Estimates from a network trained on simulations for known or invented materials (not calculations).

Y3Os on amorphous ZrO2 / ML-r2SCAN (remark: a learned potential made the glass) / unrelaxed work of separation: 3.98 J/m²